Machine-learning estimates.

When Co2HfSnO6 (space group #32) is calculated with ML-r2SCAN+U, the bulk modulus is 176 GPa.
When Co2Ta5O14 (space group #136) is calculated with ML-DFT (r2SCAN), the bulk modulus is 213 GPa.
When Fe4MnIn4 (space group #139) is calculated with ML-DFT (r2SCAN), the bulk modulus is 90 GPa.
When Y3Pt2Te (space group #65) is calculated with ML-DFT (r2SCAN), the bulk modulus is 83 GPa.